Ge3RuPb2S9 (space group R3) by ML-r2SCAN meta-GGA → mean electron effective mass 2.3 electron masses
Tl2ZnTe2 (space group C2/c) by ML-r²SCAN+rVV10 → mean electron effective mass 0.3 electron masses
Na3Tl4Ag9Te8 (space group Imma) by ML-r2SCAN meta-GGA → mean electron effective mass 0.3 electron masses
Li4Y4Te3SeO4 (space group Cm) by ML-r2SCAN meta-GGA → mean electron effective mass 0.9 electron masses
BiSbS6 (space group P212121) by ML-r²SCAN+rVV10 → mean electron effective mass 0.8 electron masses
CsGdCdSe3 (space group Cmcm) by ML-r²SCAN+rVV10 → mean electron effective mass 2.4 electron masses
K2CsInP2 (space group P-1) by ML-r²SCAN+rVV10 → mean electron effective mass 0.24 electron masses
YBiV2O8 (space group F222) by ML-r²SCAN+U → mean electron effective mass 2.1 electron masses